Values estimated by a neural network for known or invented materials

With ML-DFT-r2SCAN, we obtain for orthorhombic NiPt$_3$Al$_2$ [Cmmm, No. 65] an estimated electronic band gap of 0.00 eV.
With ML-DFT-r2SCAN, we obtain for tetragonal InPd$_5$Cu [P4/mmm, No. 123] a bare plasma frequency ω$_{pl}$ of 5.48 eV.
With ML-r2SCAN+rVV10, we obtain for amorphous Sn$_{0.74}$Si$_{0.2}$In$_{0.06}$O$_{1.97}$ (remark: a learned potential made the glass) a tensile modulus of 108 GPa.
Calculations on tetragonal ErOs$_2$In$_2$ [I4/mmm, No. 139] with ML-DFT-r2SCAN (remark: 4f levels left out) yield an estimated electronic band gap of 0.00 eV.
Calculations on cubic Zn$_{12}$Fe$_7$Co$_7$PIr$_7$Rh$_6$ [F$\bar{4}$3m, No. 216] with ML-DFT-r2SCAN yield a modulus of elasticity in shear of 80 GPa.
Calculations on Ca on the Cs site in hexagonal CsHfReN$_4$ [P6$_3$, No. 173] with ML-r2SCAN with HSE06 band edges (remark: further charges may be stable) yield a (+1/0) charge transition level above the VBM of 2.63 eV.
Calculations on orthorhombic InOCl [Pmmn, No. 59] with ML-DFT-HSE06 yield an electronic dielectric constant of 3.31.
Calculations on monoclinic Ba$_3$ReOs$_9$W$_2$O$_{12}$ [Cm, No. 8] with ML-DFT-r2SCAN yield an incompressibility of 181 GPa.